Estimates, from a fitted model

Columns: ML-estimated average volume per atom [Å³]; ML-estimated melting point [K]; ML-estimated modulus of rigidity [GPa]; ML-estimated formation enthalpy per atom [eV/atom]; ML-estimated coefficient of thermal conductivity [W/(cm K)]
Ca₃IrO₆Sr: 13.2 1900 49.9 -2.7 0.023
Tm₆TaO₁₂: 13.1 2500 82 -3.8 0.019
FeH₆C₆S₂Se₂Cl₂: 15.3 530 7.1 -0.10 0.019
NaNiSeO₄F: 12.3 1100 33.7 -1.5 0.026
CaBaAsO4F: 14.9 1700 36.9 -2.9 0.019
Sr₆In₇O₁₆: 15.2 2000 44.6 -2.4 0.036
Cl₂S₂Zn₃: 22 990 17.6 -1.2 0.014
Na₃In₃B₆O₁₀F₁₀: 11.5 1200 29.0 -2.7 0.028
Co₃H₁₄C₁₆O₁₂: 10.3 560 11.1 -0.57 0.025
KP(MoO₄)₂: 14.8 1000 21.2 -2.2 0.030
Rb2Zn3F8: 14.5 1100 28.0 -2.8 0.023
Sc₅V₃S₆O₇: 14.1 1800 50 -2.6 0.027
NiGeMo: 13.4 1500 83 -0.27 0.052
MgAlPO₃F₂: 11.5 1300 51 -3.2 0.057
CsCrPO5: 15.7 1300 26.4 -2.4 0.024
SrV2P2S9: 22 1200 17.7 -0.9 0.014